W2Au3P5(110) surface (No. 31) was studied in ML-RPBE, where its adsorption energy of H by RPBE equals -0.34 eV.
Ba3MoN3(12-30) surface (No. 176) was studied in ML-r2SCAN, where its adsorption energy of F by r2SCAN equals -3.14 eV.
Ni5In4(301) surface (No. 139) was studied in ML-RPBE, where its adsorption energy of CO by RPBE equals -1.62 eV.
The (120) surface of Li2Cd5O5 (Amm2) was studied in ML-RPBE, where its adsorption energy of N by RPBE equals 1.89 eV.
The (100) surface of CoB (Cmcm) was studied in an ML model of the study of adsorption in HSE06 (starting from r2SCAN's structures), where its adsorption energy of CO by HSE06 equals -1.88 eV.
ScSiTe3(001) surface (No. 11) was studied in an ML model of the study of adsorption in HSE06+D4 (starting from r2SCAN's structures), where its adsorption energy of S by HSE06+D4 equals 0.61 eV.
Within ML-RPBE, the (0001) surface of Pt5Ag (P-3m1) is found to have an adsorption energy of CO by RPBE of -1.21 eV.
zinc blende Sn0.5Si0.5(110) surface was studied in an ML model of the study of adsorption in HSE06 (starting from r2SCAN's structures), where its adsorption energy of H by HSE06 equals -0.42 eV.
Li2HfGe2(001) surface (No. 139) was studied in ML-RPBE, where its adsorption energy of H by RPBE equals 0.01 eV.
Within ML-RPBE, ordered CaMg0.5Zn1.5P2(0001) surface (No. 164) is found to have an adsorption energy of NH by RPBE of 1.08 eV.
FeRuRhGa(210) surface (No. 216) was studied in ML-RPBE, where its adsorption energy of N by RPBE equals -0.27 eV.
InAlO3(210) surface (No. 33) was studied in an ML model of the study of adsorption in HSE06+D4 (starting from r2SCAN's structures), where its adsorption energy of H by HSE06+D4 equals -0.96 eV.
FeY2SnN4(120) surface (No. 31) was studied in ML-r2SCAN, where its adsorption energy of OH by r2SCAN equals -1.50 eV.
Within an ML model of the study of adsorption in HSE06 (starting from r2SCAN's structures), Ir3Pd13Ag16(102) surface (No. 10) is found to have an adsorption energy of H by HSE06 of -0.78 eV.
YSbSe3(110) surface (No. 35) was studied in an ML model of the study of adsorption in HSE06+D4 (starting from r2SCAN+rVV10's structures), where its adsorption energy of H by HSE06+D4 equals 0.79 eV.
The (10-11) surface of Li2BaMg2Si2 (R-3m) was studied in ML-RPBE, where its adsorption energy of N by RPBE equals 0.11 eV.
Within an ML model of the study of adsorption in HSE06 (starting from r2SCAN+rVV10's structures), CaAg6Sn2(001) surface (No. 123) is found to have an adsorption energy of H by HSE06 of 0.29 eV.
Cu2Au3Zn3(11-20) surface (No. 189) was studied in ML-r2SCAN, where its adsorption energy of COOH by r2SCAN equals -0.74 eV.
Fe4CoPt3(112) surface (No. 139) was studied in ML-RPBE, where its adsorption energy of S by RPBE equals -1.69 eV.
Co3Rh4PdCuIn3(001) surface (No. 119) was studied in an ML model of the study of adsorption in HSE06 (starting from r2SCAN's structures), where its adsorption energy of H by HSE06 equals -0.34 eV.
Ba2AgAu3Al4(100) surface (No. 115) was studied in an ML model of the study of adsorption in HSE06 (starting from r2SCAN's structures), where its adsorption energy of NH by HSE06 equals -0.96 eV.
Within ML-RPBE, Ag2Be2SnS5(11-2) surface (No. 9) is found to have an adsorption energy of N by RPBE of 1.56 eV.
Within an ML model of the study of adsorption in HSE06+D4 (starting from r2SCAN+rVV10's structures), neodymium pyrosilicate(010) surface (No. 12) is found to have an adsorption energy of S by HSE06+D4 of 0.58 eV.
Within ML-RPBE, Ta3Ru(021) surface (No. 63) is found to have an adsorption energy of Cl by RPBE of -2.15 eV.
Within ML-r2SCAN, the (001) surface of ScB3Zn2Al18 (Pmm2) is found to have an adsorption energy of N by r2SCAN of -1.34 eV.
Th2Fe7(0001) surface (No. 166) was studied in ML-r2SCAN, where its adsorption energy of CH3 by r2SCAN equals 0.11 eV.
Within ML-RPBE, BaRuZn3(110) surface (No. 221) is found to have an adsorption energy of OH by RPBE of -0.94 eV.
ordered Ba0.1875Sr0.0625Ca0.75Au(001) surface (No. 38) was studied in ML-r2SCAN, where its adsorption energy of F by r2SCAN equals -2.63 eV.
Within ML-BEEF-vdW, on RPBE's structures, AgMnTe2(130) surface (No. 72) is found to have an adsorption energy of OOH by BEEF-vdW of 4.06 eV.
Within ML-RPBE, W4SiB2(010) surface (No. 65) is found to have an adsorption energy of O by RPBE of -0.67 eV.
Be2B2O5(001) surface (No. 5) was studied in ML-RPBE, where its adsorption energy of O by RPBE equals 2.87 eV.
Within ML-RPBE, Sc2TaC3(01-11) surface (No. 164) is found to have an adsorption energy of O by RPBE of -1.44 eV.